Calculated results with some random noise added

{"compound": "hexagonal germanium dioxide", "system": "aluminum-aluminum pair (Al_Ge–Al_Ge)", "method": "approximate DFT-HSE06", "remark": "the host may rearrange around Al_Ge–Al_Ge(+1); a lower state of Al_Ge–Al_Ge(+1) may be missing", "transition level (+/-) above Ev [eV]": 1.86}
{"compound": "corundum alumina", "system": "lithium diffusing interstitially, q=+1", "method": "approximate DFT-r2SCAN", "ΔEm for migration in the (0 0 1) plane [eV]": 2.95}
{"compound": "CdTe (cadmium telluride)", "system": "lithium diffusing interstitially, q=+1", "method": "approximate DFT-r2SCAN", "migration barrier for 3D diffusion [eV]": 0.09}
{"compound": "bulk 2H-tungsten diselenide", "system": "manganese diffusing interstitially, q=+2, unpaired electrons: 5", "method": "approximate DFT-r2SCAN", "ΔEm for migration in the (0 0 1) plane [eV]": 0.98}